Machine-learning estimates, not calculations

At the estimated r2SCAN level, the Pd interstitial [+2] in cubic BN shows a migration barrier of 2.11 eV.

At the ML-estimated r2SCAN level, interstitial gold diffusion in LaAlO3 [R-3c] (rhombohedral, charge +3) shows a long-range migration barrier of 2.08 eV.

At the ML-DFT-HSE06 level, the vanadium–vacancy pair moving on the C sublattice in diamond-cubic C (+2 charge state) shows a migration barrier of 6.86 eV.

According to estimated r2SCAN, interstitial Cr [+3] in SnO (tetragonal) has a migration enthalpy of 1.02 eV.

According to ML-r2SCAN, Be on interstitial sites with charge +2 in Sc2O3 [Ia-3] (bixbyite) has a migration barrier of 1.75 eV.

According to estimated r2SCAN, Nb_Mo + V_Mo complex in bcc Mo has a hopping barrier for long-range diffusion of 1.5 eV.

At the surrogate r2SCAN level, Pd_i in charge state +1 in wurtzite GaN shows a migration barrier of 0.66 eV.

According to ML-r2SCAN, Br migration by the vacancy mechanism in NiSi [Pnma] (orthorhombic, on Si's site, paired with a vacancy of Si) has a long-range migration barrier of 1.56 eV.

According to estimated HSE06, As on interstitial sites in the +5 charge state in Y2O3 [Ia-3] (bixbyite) has a migration energy of 2.22 eV.

At the ML-r2SCAN level, vacancy-mediated Mg diffusion in CoSi2 [Fm-3m] (fluorite-type, on Si's site, paired with a vacancy of Si) shows a kinetic barrier to long-range diffusion of 2.11 eV.

At the ML-HSE06 level, N_int, q = -1 in YF3 (orthorhombic) shows a migration barrier of 0.91 eV.

At the ML-predicted r2SCAN level, Be(i) carrying total charge +2 in rhombohedral YOF shows a diffusion barrier of 0.99 eV.